Values estimated by a neural network for materials that may not exist:

Compound, Space group, System, Functional, Remark, Result
CuZn2AlSe4, I-42m, -, ML-r2SCAN+rVV10, -, mean lattice thermal conductivity with one isotope of each element at 300 K by the Boltzmann equation in r2SCAN 9.0 W/(m K)
Ge(110) covered by LaPd5, -, -, ML-r²SCAN, -, interface energy -0.52 J/m²
"In0.25Ga0.75As0.375P0.625/AlAs heterojunction, strained to Al0.6875Ga0.3125As (001)", -, -, ML-HSE06+SOC, this method failed a lab check, electron barrier from the first layer into the second 0.02 eV
ULi2F8, I-42m, -, ML-r²SCAN, -, hole mass 12.2 m_e
C2/m BaBiO3(111) grown on P6_3/mmc AgCoO2(10-10), -, -, ML-r2SCAN+rVV10 with HSE06 band edges, -, valence offset (film less substrate) 0.87 eV
Hf3Ti3CoMo3Ru2, P2/m, -, ML-r²SCAN, -, phonon-limited resistivity at 300 K 21.2 μΩ cm
R-3m RbErS2(0001) with a F-43m AlSb(111)B overlayer, -, -, ML-r2SCAN+rVV10, this method failed a lab check, work of separation 0.45 J/m²
Pm-3m BaZrO3(100) grown on R3m MoS2(0001), -, -, ML-r2SCAN+rVV10 with HSE06 band edges, -, valence offset (film less substrate) -0.63 eV
ZnHfN2(010), Pca2_1, from the bulk band edges, ML-r²SCAN, -, ionization energy 5.23 eV
CrMg5C4, C2/m, -, ML-r²SCAN, -, estimated band gap 0.00 eV
amorphous Si77Al21La2 oxynitride with 35% N, -, -, ML-r²SCAN, a learned potential made the glass, formation energy -2.23 eV/atom
HfZr3Zn4, Ima2, -, ML-r²SCAN, -, plasma frequency 2.27 eV
La4Pd3, I-43d, (332) surface, ML-r2SCAN+rVV10, -, surface energy 1.07 J/m2
Mn3Fe3Pd15Pb, Pbam, -, "ML-r2SCAN, from the Fermi surface", -, mean plasma frequency 3.57 eV
CaHg2As2, P-3m1, -, ML-r²SCAN, -, bulk modulus 53 GPa
Fm-3m HfO2(111) with a P6_3/mmc K3Sb(10-10) overlayer, -, -, ML-r2SCAN+rVV10, this method failed a lab check, work of separation 0.30 J/m²
Li3PO4(110) with a Bi(0001) overlayer, -, -, ML-r2SCAN+rVV10, this method failed a lab check, work of separation 0.21 J/m²
MnNi2, I4_1/amd, -, "ML-r2SCAN, quasi-harmonic to first order", -, mean linear thermal expansion at 300 K by r2SCAN 11.6 10⁻⁶/K
Ca3SnTiO6, C2/c, at 300 K, ML-r²SCAN, -, isotopically pure lattice thermal conductivity 2.28 W/(m K)
Ba3Cl2F4(010), Cmc2_1, -, ML-r2SCAN+rVV10, -, ionization energy 7.39 eV
MnNb3VH10, R-3m, -, ML-r²SCAN, -, estimated band gap 0.00 eV
amorphous AsSbTe (atomic ratio As:Sb:Te = 26:35:39), -, -, ML-r2SCAN+rVV10, a learned potential made the glass, Young's modulus 24.0 GPa
SiGe3 covered by a-P0.8Si0.2O2.4, -, -, ML-r2SCAN with hybrid band edges, a learned potential made the glass; this method failed a lab check, electron barrier 4.23 eV
Y3NbO7, P-1, -, ML-r²SCAN, -, electronic permittivity 4.50
La6FeSn2(21-30), P-62m, -, ML-r²SCAN, -, surface energy 0.80 J/m2
CuNa8, I4/mmm, -, ML-r²SCAN, -, shear modulus 4.35 GPa
PbInF3(11-26), P6_3/mmc, -, ML-r²SCAN, -, surface energy 0.21 J/m2
AgMgVO4, Pnma, Mo on V's site, ML-HSE06, further charges may be stable, transition level above valence band (+1/0) 2.94 eV
InGeO(100), P-1, -, ML-r2SCAN+rVV10, -, surface energy 0.63 J/m2
NaBaCrF6, Cc, -, ML-r2SCAN+U and HSE06, -, static permittivity 8.0
P4_12_12 TeO2(101) with a Fm-3m NaBr(100) overlayer, -, -, ML-r2SCAN+rVV10, this method failed a lab check, work of separation 0.32 J/m²
amorphous Sb71Ti24Y5 oxynitride with 29% N, -, -, an ML model of a learned potential, -, density 5.09 g/cm³